Estimates, from a fitted model

Cs2Sr2(SeO4)3 [P2_13] displays an ML-estimated refractive index n of 1.59. Ba0.32Ca0.35Cd0.132F2Sr0.198 displays an ML-estimated refractive index n of 1.46.